Values estimated by a neural network for known or invented materials:

ML-HSE06 gives amorphous Si11As9S80 (remark: a learned potential made the glass) an estimated gap without tail states of 3.21 eV.